A fitted model's guesses (not simulated directly)

SrTa2N4 (Cc) by ML-DFT (r2SCAN) → Ranganathan–Ostoja-Starzewski anisotropy index 4